Estimates, from a fitted model

For each compound: ML-estimated volume per atom [Å³/atom]; ML-estimated bulk modulus K [GPa]; ML-estimated rigidity [GPa]
CeBr3O9, 15.47 30.7 16.3
Nd2Ge2W2O13, 12.89 136 59
Ta2ZrGd2Sr5O15, 14.33 143 72
Co12Cd2P7, 11.99 182 83
LiAlPS5H, 19.67 24.6 15.1
RbKGeF6, 15.63 26.1 12.4
O8Rb5FCl3N3, 20.5 17.3 7.6
VAgSe2 (No. 194), 19.36 68 25.1
Sr2Hg0.5Cd0.5Se3, 28.1 45.4 22.6
BaNa6Pb4O9, 16.71 44.1 23.8
MnNd4S6O, 21.1 79 34.1
P63mc GeSn6O8, 18.42 36.4 21.7
Sr0.13Mg1.87FeO2Cu2S2, 13.64 88 41.9
Ag2TaPrS5, 21.3 58 24.5
LiH2IO5, 10.17 41.5 27.1
GeLiNS (No. 62), 15.02 71 42.0
In4TlEu6, 32.3 32.4 18.7
Na2ZnCl4, 24.0 22.1 10.0
La4P9Ru8, 17.41 109 73
P212121 YH5S2O8, 10.87 30.1 15.4
P63/mmc Ti0.92Ta0.08, 17.60 107 40.5
Cr2Tl3P3S12, 23.6 23.7 12.5
YSeBr, 30.4 25.1 15.3
ZrFeS3, 19.38 57 29.4